ML estimates for real and hypothetical materials (not first-principles results).

monolayer SnO on Ta(111)
functional: ML-r2SCAN+rVV10 with HSE06 band edges
remark: this method failed a lab check
ΦBn: 1.83 eV

YSi2(001) [I41/amd] on a LaAlO3(10-14) [R-3c] substrate
functional: ML-r2SCAN+rVV10 with HSE06 band edges
remark: this method failed a lab check
ΦBn: 1.20 eV

NbAu2/Si(110) metal-semiconductor junction
functional: ML-r2SCAN with HSE06 band edges
remark: this method failed a lab check
ΦBn: 0.57 eV

stack with a mixed oxide of molybdenum (75%) and lithium (25%) between amorphous SiO2 and amorphous HfO2
functional: ML-r2SCAN
remark: a learned potential made the glass; this method failed a lab check; the HfO2 is largely crystalline
ΔVT: -0.570 V

Fd-3m LiGa(111) on R3m InSe(0001)
functional: ML-r2SCAN+rVV10 with HSE06 band edges
remark: this method failed a lab check
ΦBn: -0.19 eV

GaP0.5As0.5–ZnS heterointerface, (110) orientation, at the in-plane lattice constant of GaP
functional: ML-HSE06+SOC
remark: this method failed a lab check
conduction band offset Ec(ZnS) − Ec(GaAs0.5P0.5): 0.04 eV

a-Si0.83Al0.1B0.07O1.915
functional: ML-r2SCAN with HSE06's shift
remark: a learned potential made the glass; this method failed a lab check
predicted band gap energy by the Tauc method: 7.57 eV

FeHg6O8 (I4/mmm, #139), (112) surface
functional: an ML model of the study of adsorption in HSE06+D4 (starting from r2SCAN's structures)
HSE06-D4 Ead of H: -1.78 eV

a-Ti0.7Sc0.3O1.85/4H-SiC insulator-semiconductor interface
functional: ML-r2SCAN with hybrid band edges
remark: a learned potential made the glass; this method failed a lab check
conduction band offset Ec(Ti0.7Sc0.3O1.85) − Ec(4H-SiC): -0.32 eV

K2Zn3(TeO3)4 (C2/c)
functional: ML-r2SCAN
bulk elastic modulus: 31.7 GPa

SnCd2SiAs4 (I-4, #82), antisite Sn on the Cd sublattice (Sn_Cd)
functional: ML-r2SCAN+rVV10 with HSE06 band edges
remark: further charges may be stable
transition level ε(+1/0) measured from the VBM: 0.88 eV

amorphous Se43Ti38Y19 oxynitride with 30% N
functional: an ML model of a learned potential
density: 4.55 g/cc

chalcopyrite silver aluminum ditelluride, antisite Al on the Te sublattice (Al_Te)
functional: ML-HSE06
remark: further charges may be stable
transition level ε(0/-1) measured from the VBM: 1.04 eV

Ba2AuSb3 (Fmmm)
functional: ML-r2SCAN+rVV10
plasma frequency ωp: 2.54 eV

Hf4CuSi4/3C-SiC(001) metal-semiconductor junction
functional: ML-r2SCAN with HSE06 band edges
remark: this method failed a lab check
ΦBn: 0.35 eV

CuFeBa2Ge2 (P-6m2, #187)
functional: ML-r2SCAN
bulk elastic modulus: 48.7 GPa